| crystal | space group | theory | elastic shear modulus [GPa] |
|---|---|---|---|
| Y8Mn2Cu5Ru5 | C2/m | ML-r2SCAN | 36.8 |
| rhombohedral VMnPd4Ge2 | R-3m | ML-r2SCAN | 29.1 |
| cubic TeSi2O7 | Pa-3 | ML-r2SCAN | 63 |
| Zr8Ti3Zn22Au | R3m | ML-r2SCAN | 69 |
| hexagonal AgCuZnSiS4 | P-62m | ML-r²SCAN+rVV10 | 25.3 |
| monoclinic Cs3Al2P3 | P21/m | ML-r²SCAN+rVV10 | 13.2 |
| PtCu8 | P-1 | ML-r2SCAN | 57 |
| orthorhombic ScNiSi | Pnma | ML-r2SCAN | 81 |
| orthorhombic CoRuSi | Pmm2 | ML-r2SCAN | 105 |
| monoclinic NaAgP2S6 | C2/m | ML-r²SCAN+rVV10 | 8.6 |
| orthorhombic Nb2Ni2Ga3 | Cmcm | ML-r2SCAN | 85 |
| cubic Mg2V4Zn9Cu3Os5 | Pn-3 | ML-r2SCAN | 66 |
| monoclinic ordered Sr1.5Ca0.5CuO3 | Cm | ML-r2SCAN | 60 |
| cubic LiCaPdSb | F-43m | ML-r2SCAN | 30.3 |
| tetragonal Y3RuAu2 | P4/mmm | ML-r2SCAN | 38.3 |
| BaHfV2Zn3Pt9 | C2/m | ML-r2SCAN | 59 |